Estimated by a model fitted to DFT

With surrogate r2SCAN+rVV10, we obtain for TaN(101̄1) [P6̄m2]/KTbS₂(101̄4) [R3̄m] (remark: this method failed a lab check: work of separation) a work of separation of 2 J/m².

Calculations on P43212 Y2Ge2O7(001) on R-3m SrZrN2(10-14) with surrogate r2SCAN+rVV10 yield a work of separation of 1.3 J/m².

With surrogate r2SCAN+rVV10, we obtain for W₅Si₃(100) [I4/mcm]/MoTe₂(001) [P2₁/m] a work of separation of 1.2 J/m².

Calculations on TiSb₂(101) [I4/mcm]/Ru(101̄0) [P6₃/mmc] with surrogate r2SCAN+rVV10 yield a work of separation of 3.6 J/m².